Values estimated by a neural network for real and hypothetical materials (not simulated directly):

When a dilute W solute in Y (space group P6/mmm) is calculated with ML-r²SCAN, the solution enthalpy referenced to the pure solute element is 1.80 eV.
We ran ML-r²SCAN on PdPt3Ge4 (space group Pm) and found that its elastic shear modulus is 62 GPa.
When In5GaB2W2O16 (space group P-1) is calculated with ML-r²SCAN, the high-frequency relative permittivity is 5.23.
When MnZn2Fe2Ni12Sn5(0001) (space group P3m1) is calculated with ML-RPBE, the H adsorption energy (RPBE) is -0.22 eV.
We ran ML-r²SCAN+rVV10 on amorphous W16.2In8.8Sn4.4O70.6 (remark: a learned potential made the glass) and found that its gravimetric density is 6.25 g/cm³.
We ran ML-r²SCAN+rVV10 on C12H36AlCl3O6S6 (space group R-3) and found that its effective mass of electrons is 3.8 mₑ.
When BiSc on amorphous ZrO2 is calculated with ML-r²SCAN (remark: a learned potential made the glass; this method failed a lab check), the effective work function of the metal on the dielectric is 3.56 eV.
When I replacing Se (I(Se)) in BaB2Se4 (space group Cc) is calculated with ML-HSE06 (remark: further charges may be stable), the trap level Et − Ev (+/0) is 2.24 eV.
When SiZr7O16 (space group I-4m2) is calculated with ML-r²SCAN, the high-frequency relative permittivity is 4.78.
We ran an ML model of the study of a defect (r²SCAN, against HSE06's band edges) on Cu replacing Ta (Cu(Ta)) in Hg4Ta6O19 (space group P3) (remark: further charges may be stable) and found that its formation energy of the defect with the Fermi level at mid-gap, under growth conditions that favour it is 2.26 eV.
When IrSb3O6 (space group R-3) is calculated with ML-r²SCAN+U (remark: without LO-TO splitting), the highest optical phonon frequency at Γ is 709 cm⁻¹.
We ran ML-r²SCANh on Rb2Na6Sr4MgCd3As8 (space group C2) and found that its static dielectric constant is 15.8.